# Surrogate-model predictions for real and hypothetical materials (not simulated directly)

According to ML-r²SCAN+rVV10 and HSE06, cubic F4Li2Mg (Fd-3m) has a static permittivity of 6.52.

According to ML-r²SCAN, tetragonal Cs3H5Pt (P4/mbm) has a static permittivity of 9.5.

At the ML-r²SCAN level, orthorhombic AlLa3O6 (Cmc21) shows a static permittivity of 17.3.

At the ML-r²SCAN level, rhombohedral AuO6Sr3Tb (R-3c) shows a static permittivity of 14.7.

At the ML-r²SCAN level, trigonal As2LaNa3 (P-3m1) shows a static permittivity of 25.6.

At the ML-r²SCAN level, tetragonal In3Rh2S8Tl (P42/mcm) shows a static permittivity of 19.8.

According to ML-r²SCAN, tetragonal ClFSr (P4/nmm) has a static permittivity of 8.0.

According to ML-r²SCAN, monoclinic As2Ba2OSrZn (C2/m) has a static permittivity of 19.7.